Machine-learning estimates for real and hypothetical materials (not simulated directly)

ZnAlGeN3 [P2_1] by ML-r2SCAN (remark: without LO-TO splitting) → highest zone-center phonon 792 cm-1
KZnAs [P63/mmc] by ML-r2SCAN (remark: without LO-TO splitting) → highest zone-center phonon 238 cm-1
Ge5S6 [C2/m] by ML-r2SCAN+rVV10 (remark: without LO-TO splitting) → highest zone-center phonon 313 cm-1
CaMnOSe [Cmc2_1] by ML-HSE06 (remark: without LO-TO splitting) → highest zone-center phonon 558 cm-1
Ra5(PO4)3Cl [C2] by ML-r2SCAN (remark: without LO-TO splitting) → highest zone-center phonon 1049 cm-1
Mn4Ga12Bi3MoF5 [P-1] by ML-r2SCAN+U (remark: without LO-TO splitting) → highest zone-center phonon 364 cm-1
NiGa15 [P-6m2] by ML-r2SCAN (remark: without LO-TO splitting) → highest zone-center phonon 216 cm-1
MgIn3PSe2S2 [P3m1] by ML-r2SCAN+rVV10 (remark: without LO-TO splitting) → highest zone-center phonon 404 cm-1